Estimated by a model fitted to DFT

Task: estimate the ML-estimated r2SCAN+rVV10 result for the cubic ZrN(100)/orthorhombic YGe(010) interface.
Answer: interface separation energy 1.6 J m⁻²